Calculated results with some random noise added

At the approximate HSE06 level, the V_O–Al_Hf center in m-HfO₂ shows a (0/-1) defect level below the bottom of the conduction band of 1.59 eV.